Calculated results with some random noise added

Compound; Space group; Case; Theory; Remark; Result
polar orthorhombic HfO₂; #29; Ti substitutional on Hf adjacent to a Mg substitutional on Hf (Ti_Hf–Mg_Hf); approximate HSE06; "the host may rearrange around Mg_Hf–Ti_Hf(+1); a lower state of Mg_Hf–Ti_Hf(+1) may be missing; the host may rearrange around Mg_Hf–Ti_Hf(0)"; (0/1+) thermodynamic transition level below the conduction band edge 5.56 eV
alpha-quartz SiO2; P3221; Ga on Si's site next to S on O's site; approximate HSE06; -; (1-/0) thermodynamic transition level below the conduction band edge 5.07 eV
α-Al₂O₃; #167; Ti substitutional on Al adjacent to a Ga substitutional on Al (Ti_Al–Ga_Al); approximate HSE06; -; (0/1+) thermodynamic transition level below the conduction band edge 4.03 eV
monoclinic ZrO₂; #14; interstitial F adjacent to a Nb substitutional on Zr (Fᵢ–Nb_Zr); approximate HSE06; Nb_Zr–F_i can rearrange into a lower defect; (2-/1-) thermodynamic transition level below the conduction band edge 0.65 eV